Machine-learning estimates, not calculations

When C2/m CuAl (112̄)/F4̄3m LuNiSb (110) is calculated with ML-estimated r²SCAN+rVV10 (remark: this method failed a lab check: work of separation), the work of separation is 2.45 J/m². We ran ML-estimated r²SCAN+rVV10 on R3̄c Al₆Ge₅ (101̄1)/P3₁21 AlPO₄ (101̄0) and found that its work of separation is 1.09 J/m². When the Ag (111)–orthorhombic perovskite-type CaTiO₃ (100) interface is calculated with ML-estimated r²SCAN+rVV10 (remark: this method failed a lab check: a work of adhesion's change between two substrates), the work of separation is 0.7 J/m². When I4/mcm Zr₂Ni (211)/R3̄m RbNdSe₂ (101̄4) is calculated with ML-estimated r²SCAN+rVV10 (remark: this method failed a lab check: work of separation), the work of separation is 1.48 J/m². When P6/mmm TaB₂ (101̄1)/Pm3̄m YZn (111) is calculated with ML-estimated r²SCAN+rVV10, the work of separation is 2.84 J/m². When Fm-3m Th(100) on Cmc21 Si2N2O(010) is calculated with ML-estimated r²SCAN+rVV10 (remark: this method failed a lab check: work of separation), the work of separation is 2.5 J/m². When Pm3̄m HoHg (110)/I4₁/amd YVO₄ (110) is calculated with ML-estimated r²SCAN+rVV10 (remark: this method failed a lab check: work of separation), the work of separation is 1.63 J/m². We ran ML-estimated r²SCAN+rVV10 on Pnma PdGe(101) on I41/a BaMoO4(101) (remark: this method failed a lab check: work of separation) and found that its work of separation is 0.5 J/m².